Machine-learning estimates, not calculations

* bixbyite yttrium oxide [No. 206], O-vacancy-assisted migration of O-site Cl, q=+1: ML-estimated HSE06 migration barrier 2.83 eV
* zinc blende gallium antimonide [No. 216], La_{Ga}-Ga_{Sb}: surrogate HSE06 E_b (positive = bound) for neutral pair from neutral constituents 0.56 eV